Estimates, from a fitted model

For each compound: ML-estimated band-gap energy [eV]; ML-estimated thermal conductivity κ [W/(m K)]; ML-estimated formation enthalpy [eV/atom]; ML-estimated tensile modulus [GPa]; ML-estimated volume modulus [GPa]
Mn₀.₈₆Sb₀.₁₄O₂ | 1.36 9.1 -1.84 230 182
K2 Nb1 Se4 Tl1 (Fddd) | 2.11 0.62 -1.02 21 17.5
Ba₀.₈Cu₀.₂NiO₂ | 1.66 2.37 -1.94 110 96
Ba6In2SnS11 | 2.70 0.74 -1.79 55 41.6
Dy1 Na1 Se2 | 3.04 2.61 -1.92 64 41.5
Ba3 O4 P2 S4 | 3.74 1.58 -2.41 59 45.0
Dy₀.₈₂La₁.₁₈Zr₂O₇ | 4.89 1.42 -3.86 220 164
Bi₃InTe₅.₄Se₀.₆ | 0.32 0.53 -0.25 44 38.5
SrHgGeS4 | 3.01 0.76 -0.99 50 40.7
K₁.₈₈Rb₀.₁₂Se (Fm3̄m) | 2.04 2.16 -1.34 22 18.2
Zr₀.₇₇Bi₀.₂₃S₃ | 1.55 1.53 -1.18 46 31.8
Ag₁.₈Cu₀.₂GeTe₃ | 0.24 0.429 -0.10 33 37.3
B1 Pr1 Se3 | 1.99 1.26 -1.23 57 53
Ca2PCoO6 | 2.34 3.17 -2.75 170 135
CaHfO₀.₀₈S₂.₉₂ | 2.33 1.58 -2.07 100 78
Pr₀.₀₀₄₄CdSb₀.₀₀₅₆Te | 1.50 3.59 -0.51 37 40.8